Learned estimates of DFT results for real and hypothetical materials (not first-principles results).

formula, functional, remark, electron barrier [eV]
monoclinic Cu2GeSe3(010) contacted by hexagonal PtSn(10-11), ML-r2SCAN+rVV10 with HSE06 band edges, this method failed a lab check, 0.05